A fitted model's guesses for possibly hypothetical materials (not calculations).

Formula & Space group & Functional & Maximum Drude plasma frequency [eV] \\
\hline
Ti3La2Mo3 & Immm, orthorhombic & ML-DFT (r2SCAN) & 4.7 \\
Mg2Au3Ni2 & R-3m, rhombohedral & ML-DFT (r2SCAN) & 5.1 \\